Machine-learning estimates, not calculations

Within ML-estimated r2SCAN+rVV10, Fm-3m Au(100) deposited on P63/mmc SrIn2P2(0001) (remark: this method failed a lab check: work of separation) is found to have a work of separation (WoS) of 2.35 J/m^2. Within ML-estimated r2SCAN+rVV10, I4/mmm WSi2(001) on Im-3m Fe(110) is found to have a work of separation (WoS) of 4.2 J/m^2. Im-3m W(100) deposited on Pm-3m K3OI(110) was studied in ML-estimated r2SCAN+rVV10 (remark: this method failed a lab check: work of separation), where its work of separation (WoS) equals 0.37 J/m^2. P21/c ZrO2(11-1) deposited on Fm-3m CaO(100) was studied in ML-estimated r2SCAN+rVV10, where its work of separation (WoS) equals 1.04 J/m^2. P63/mmc Hf(0001) on I-42d ZnGeAs2(101) was studied in ML-estimated r2SCAN+rVV10 (remark: this method failed a lab check: work of separation), where its work of separation (WoS) equals 2.64 J/m^2. R-3m PtCoO2(0001) deposited on R-3m Bi(0001) was studied in ML-estimated r2SCAN+rVV10, where its work of separation (WoS) equals 2.48 J/m^2. Within ML-estimated r2SCAN+rVV10, F-43m GaP(110) deposited on Fm-3m KBr(100) is found to have a work of separation (WoS) of 0.23 J/m^2. Pnnm InS(100) deposited on Pnma CaSnO3(010) was studied in ML-estimated r2SCAN+rVV10, where its work of separation (WoS) equals 0.84 J/m^2. P63/mmc Ti2AlC(0001) deposited on Pnma PdSi(011) was studied in ML-estimated r2SCAN+rVV10, where its work of separation (WoS) equals 3.95 J/m^2. Within ML-estimated r2SCAN+rVV10, P-421c Pd4S(100) on Pm-3m HoTl(110) is found to have a work of separation (WoS) of 3.51 J/m^2. Within ML-estimated r2SCAN+rVV10, Cmcm BaPd(111) deposited on P4/nmm CaHBr(001) (remark: this method failed a lab check: work of separation) is found to have a work of separation (WoS) of 0.3 J/m^2. P4/mbm YB4(001) deposited on Fm-3m TaC(100) was studied in ML-estimated r2SCAN+rVV10, where its work of separation (WoS) equals 2.34 J/m^2. P63/mmc Ta3AlC2(0001) deposited on P63/mmc WB2(0001) was studied in ML-estimated r2SCAN+rVV10, where its work of separation (WoS) equals 6.85 J/m^2. Within ML-estimated r2SCAN+rVV10, the Cd(0001)/PtCoO2(01−12) interface (remark: this method has passed no lab check, and failed one on pairs that react) is found to have an interfacial cleavage energy of 1.44 J/m^2. P63mc ZnS(0001)A [4H polytype] deposited on Fm-3m PbTe(111) was studied in ML-estimated r2SCAN+rVV10, where its work of separation (WoS) equals 0.37 J/m^2. Within ML-estimated r2SCAN+rVV10, R-3c InBO3(10-11) on R-3c Cr2O3(01-12) is found to have a work of separation (WoS) of 1.35 J/m^2.